# Neural-network predictions (not calculations)

[ML-r2SCAN] tetragonal SrNiZnSn2 (No. 119): wavelength (dip in reflectance) = 708 nm